Crystal & Functional & Shortest interatomic distance across the interface [angstrom] \\
\hline
tungsten disulfide (0001) on a tantalum phosphide (001) substrate & ML-r2SCAN+rVV10 & 2.47 \\
titanium monosilicide (110) on a silver metagermanate (001) substrate & ML-r2SCAN+rVV10 & 1.75 \\
calcium oxide (100) on a hexagonal cadmium sulfide (0001)A substrate & ML-r2SCAN+rVV10 & 2.29 \\
Fm-3m VN(100) on C2/c PrNbO4(010) & ML-r2SCAN+rVV10 & 2.07 \\
TmAu (110) on a tantalum(V) nitride (110) substrate & ML-r2SCAN+rVV10 & 2.19 \\
zirconium (0001) on a ScAl₃N₄ (010) [wurtzite (11-20)] substrate & ML-r2SCAN+rVV10 & 2.11 \\
zinc germanium nitride (010) on a MgBe₂N₂ (10-11) substrate & ML-r2SCAN+rVV10 & 1.72 \\
TaNi₃ (100) on a rhombohedral germanium telluride (11-20) substrate & ML-r2SCAN+rVV10 & 2.31 \\
silica (101) [P4₁2₁2] on a tellurium dioxide (101) substrate & ML-r2SCAN+rVV10 & 1.61 \\
Pm-3m ScAl3(100) on R-3m TlBiS2(10-14), fit 2 & ML-r2SCAN+rVV10 & 2.41 \\
Li₂CeN₂ (0001) on a rubidium bromide (100) substrate & ML-r2SCAN+rVV10 & 2.79 \\
dysprosium (0001) on a CuAl (11-2) substrate & ML-r2SCAN+rVV10 & 2.69 \\
cubic zinc sulfide (110) on a Ti₂AlN (0001) substrate & ML-r2SCAN+rVV10 & 2.37 \\
hafnium diboride (0001) on a cubic carbon (100) substrate, coincidence cell 3 & ML-r2SCAN+rVV10 & 2.08 \\
zirconium (0001) on a magnesium titanate (0001) substrate & ML-r2SCAN+rVV10 & 2.19 \\
Cmce BaSiN2(010) on P63/mmc WS2(0001) & ML-r2SCAN+rVV10 & 3.36 \\